Properties predicted by machine learning:

1. HgSc4TeN2 (space group #10): ML-r²SCAN+rVV10 bulk modulus 109 GPa
2. Nb3BN (space group #148): ML-DFT-r2SCAN bulk modulus 257 GPa
3. Pd3Bi6Mg2Ca13O30 (space group #146): ML-DFT-r2SCAN bulk modulus 96 GPa
4. Nb2O13Se4 (space group #7): ML-DFT-r2SCAN bulk modulus 35 GPa
5. GaAg2SbS4 (space group #1): ML-DFT-r2SCAN bulk modulus 37 GPa
6. InIr3Sm2 (space group #166): ML-DFT-r2SCAN bulk modulus 160 GPa
7. SnCu4K2As3 (space group #115): ML-DFT-r2SCAN bulk modulus 58 GPa
8. Ni2MgSrGe2 (space group #164): ML-DFT-r2SCAN bulk modulus 79 GPa
9. Co2Ca3P4 (space group #12): ML-DFT-r2SCAN bulk modulus 69 GPa
10. NiF (space group #11): ML-r²SCAN+rVV10 bulk modulus 57 GPa
11. PtIr3Sr2Sb4 (space group #115): ML-DFT-r2SCAN bulk modulus 114 GPa
12. Ca4IrGa12 (space group Im-3m): ML-DFT-r2SCAN bulk modulus 67 GPa
13. HfZrSiN (space group P-3m1): ML-DFT-r2SCAN bulk modulus 179 GPa
14. Nb3Si2Se4 (space group #187): ML-r²SCAN+rVV10 bulk modulus 46 GPa
15. CrCoNd2O6 (space group #1): ML-r²SCAN+U bulk modulus 186 GPa
16. Pt7MgCa2P3 (space group #119): ML-DFT-r2SCAN bulk modulus 159 GPa